Machine-learning estimates for known or invented materials

Sc2NbCrC3 (170) [No. 63] by ML-r²SCAN -> surface energy σ 1.87 J m-2
Pd6SiSb2 [No. 189] by ML-r²SCAN -> plasma frequency 4.31 eV
NiGe/3C-SiC(110) by ML-r²SCAN -> γ_int 2.22 J m-2
amorphous SiO2/HfO2 with an oxide layer of 75% Nd and 25% Mo by ML-r²SCAN (remark: a learned potential made the glass; this method failed a lab check; the HfO2 is largely crystalline) -> shift in threshold voltage -0.445 V
LaThSnGeSe2 [C2] by ML-r²SCAN and r²SCAN+rVV10 -> total (electronic + ionic) dielectric constant 25.0
glassy Al0.81P0.19O1.69 by ML-r²SCAN+rVV10 (remark: a learned potential made the glass) -> formation energy per atom (E_form) -3.04 eV/atom
CaNa(SO4)2 [No. 2] by ML-r²SCAN -> hole eff. mass 10.5 m₀
glassy La0.57Ti0.2Zr0.17Al0.06O1.685 by ML-r²SCAN with HSE06's shift (remark: a learned potential made the glass; this method failed a lab check) -> predicted Tauc gap 4.74 eV
Ba3P6O6N8 [P3m1] by ML-r²SCAN -> optical permittivity ε_opt 3.52
MnH12C5O7 [Cm] by ML-r²SCAN -> isotope-pure κph at T = 300 K, averaged over directions (BTE, r2SCAN) 1.46 W/(m·K)
Pd2In2O7 [Fd-3m] by ML-r²SCAN -> total (electronic + ionic) dielectric constant 15.3
hexagonal La10Si8O3(10-10) covered by rock-salt NdSb(100) by ML-r²SCAN+rVV10 (remark: this method failed a lab check) -> interfacial work of separation 1.15 J m-2